Rough figures, taken from calculations and perturbed at random

According to approximate HSE06, In on Zn moving with a neighbouring V_Zn with charge -1 in zinc-blende ZnS has a migration enthalpy (in all three dimensions) of 1.22 eV. At the approximate r2SCAN level, the 0 state of the Si_Zn–V_Zn complex in ZnSe (space group F-43m) (zinc-blende) shows an energy barrier for diffusion (excluding formation) (in all three dimensions) of 2.67 eV. According to approximate r2SCAN, vacancy-mediated Ru_Co (V_Co partner) in Co (hcp) has an energy barrier for diffusion (excluding formation) (in all three dimensions) of 0.22 eV. At the approximate r2SCAN level, B_i in fcc Ag shows a migration barrier (in all three dimensions) of 1.02 eV. According to approximate r2SCAN, the interstitial Na atom in the +1 charge state in rutile GeO2 has a migration enthalpy (along [0 0 1]) of 0.53 eV. According to approximate r2SCAN, interstitially diffusing Ca carrying total charge +2 in BAs (zinc-blende) has an activation energy for migration (in all three dimensions) of 2.34 eV. According to approximate r2SCAN, Al hopping via vacancies in TaN (space group P-6m2) (WC-type, on Ta's site, paired with a vacancy of Ta) (remark: 2 of the search's elastic bands or relaxations gave no result, which could hide a lower path) has a diffusion barrier (within the (0 0 1) plane) of 3.44 eV. At the approximate r2SCAN level, interstitially diffusing Cl with charge +1 in In2O3 (bixbyite) shows an energy barrier for diffusion (excluding formation) (in all three dimensions) of 1.35 eV. At the approximate r2SCAN level, Sb migration by the interstitial mechanism in ZrSiO4 (space group I41/amd) (zircon-type, charge +3) shows a diffusion barrier (along [0 0 1]) of 1.02 eV. According to approximate r2SCAN, Si migration by the interstitial mechanism in Al2O3 (space group R-3c) (corundum, charge 0) has a migration barrier (within the (0 0 1) plane) of 2.24 eV. At the approximate r2SCAN level, interstitial N in Rh (fcc) shows a migration enthalpy (in all three dimensions) of 1.4 eV. At the approximate r2SCAN level, Ru interstitial with charge 0 in C (diamond-cubic, unpaired electrons: 2) (remark: If the spin changes on the way, to 0 unpaired electrons, the barrier in r2SCAN could be as low as 4.01 eV; If the spin changes on the way, to 0 unpaired electrons, the barrier in HSE06 could be as low as 3.85 eV) shows a diffusion barrier (in all three dimensions) of 4.22 eV. According to approximate r2SCAN, N on As moving with a neighbouring V_As in charge state +1 in zinc-blende GaAs has a diffusion barrier (in all three dimensions) of 3.05 eV. According to approximate HSE06, interstitially diffusing Ti in the +2 charge state in Si2N2O (space group Cmc21) (orthorhombic, unpaired electrons: 2) has a long-range migration barrier (along [0 0 1]) of 0.8 eV. At the approximate HSE06 level, Ca on the B site paired with a B vacancy, q = -4 in cubic BN shows an activation energy for migration (in all three dimensions) of 4.25 eV. According to approximate DFT (r2SCAN), vanadium diffusing interstitially in aluminum nitride (space group #186) (wurtzite, 2+ charge state, unpaired electrons: 3) (remark: r2SCAN's barrier changed by +0.47 eV from the smaller supercell to the larger, so it may not be converged in the cell's size) has a migration energy barrier E_m parallel to the (0 0 1) plane of 3.02 eV. According to approximate r2SCAN, interstitially diffusing Cl carrying total charge -1 in wurtzite BeO has a hopping barrier for long-range diffusion (in all three dimensions) of 2.55 eV. At the approximate r2SCAN level, Cu migration by the interstitial mechanism in MgO (space group Fm-3m) (rock-salt, charge +1) shows a rate-limiting migration barrier (in all three dimensions) of 0.13 eV. According to approximate HSE06, Zr migration by the interstitial mechanism in SiC (space group F-43m) (3C, charge +4) (remark: In r2SCAN a form with the displaced host atom further from the guest, or the host further rearranged, lies up to 0.5 eV below the lowest compact form) has a hopping barrier for long-range diffusion (in all three dimensions) of 2.79 eV.